ML estimates for possibly hypothetical materials (not simulated directly).

| Compound | Space group | Method | Result |
|---|---|---|---|
| Mg1 O6 Rh2 Sn1 | R3 | ML-HSE06 hybrid DFT | estimated band gap 3.01 eV |
| InGaSb2(001) [zincblende (100)]/ZnTe(110) interface | - | ML-r2SCAN+rVV10 with HSE06 band edges | ΔEv (InGaSb2 relative to ZnTe) 0.82 eV |
| Pd5 Pt5 Te6(0 1 0) | Cmmm | ML-DFT (PBEsol) | specific surface energy 0.41 J/m2 |
| Cu1 Ge1 Pd1 | F-43m | ML-DFT (PBEsol) | compression modulus 140 GPa |